Predictions of a model fitted to DFT for real and hypothetical materials (not calculations).

With ML-r²SCAN+rVV10, we obtain for C₁₈H₁₄BrNO₂S (Pnma) a shear modulus of 4.87 GPa.

With ML-r2SCAN, we obtain for amorphous SiO₂/HfO₂ with a mixed-oxide dipole layer (50% Al, 50% Lu) (remark: a learned potential made the glass; this method failed a lab check; the HfO2 is largely crystalline) a threshold-voltage change (ΔVTH) of -0.091 V.

With ML-r2SCAN, we obtain for Sn₄CuBi₂O₁₂ (P1̄) (at 300 kelvin) an isotopically pure κph of 4.1 W/m·K.

With ML-r²SCAN+U, we obtain for a (112) slab of PuTl₄O₅ (I4/m) a valence band maximum below the vacuum level of 4.81 eV.